1. BiGa2S4 (P4/nnc): ML-r²SCAN IIR of the strongest band 1068 km/mol
2. NdGdZrSnO7 (P21/c): ML-r²SCAN IIR of the strongest band 1389 km/mol